# Machine-learning estimates for real and hypothetical materials (not first-principles results)

Task: estimate the ML-r2SCAN result for Cu₃LaZn₃ in R-3m.
Answer: fraction of daylight transmitted by a 10-nm-thick film 29.9 %

Task: estimate the ML-r2SCAN result for Bi₇Ti₈ in Fm-3m.
Answer: fraction of daylight transmitted by a 10-nm-thick film 24.2 %

Q: What does ML-r2SCAN give for Al₅Rh₆Sc in Immm?
A: The fraction of daylight transmitted by a 10-nm-thick film is 30.3 %.

Task: estimate the ML-r2SCAN result for Ge₄InRu₃Sr₂ in P-4m2.
Answer: fraction of daylight transmitted by a 10-nm-thick film 33.3 %

Q: What does ML-r2SCAN give for Ag₂Mg₂Rh in C2/m?
A: The fraction of daylight transmitted by a 10-nm-thick film is 34.0 %.

Q: What does ML-r2SCAN give for Al₅Mn₅Y₁₂Zn₂ in Cmc2₁?
A: The fraction of daylight transmitted by a 10-nm-thick film is 29.3 %.

Q: What does ML-r2SCAN give for Au₂Ge₂Y in I4/mmm?
A: The fraction of daylight transmitted by a 10-nm-thick film is 24.3 %.

Task: estimate the ML-r2SCAN result for SiSr₂Zn in Amm2.
Answer: fraction of daylight transmitted by a 10-nm-thick film 37.0 %

Task: estimate the ML-r2SCAN result for Au₅Mn₈Pd₂₈Zn₃₅Zr₄ in P4/mmm.
Answer: fraction of daylight transmitted by a 10-nm-thick film 28.1 %

Q: What does ML-r2SCAN give for Sr5Sc4 in C2/m?
A: The fraction of daylight transmitted by a 10-nm-thick film is 43.2 %.

Q: What does ML-r2SCAN give for Al₅AuTi₄ in P4/mmm?
A: The fraction of daylight transmitted by a 10-nm-thick film is 26.7 %.

Task: estimate the ML-r2SCAN result for Mo₂PaS₂ in P2₁/m.
Answer: fraction of daylight transmitted by a 10-nm-thick film 22.2 %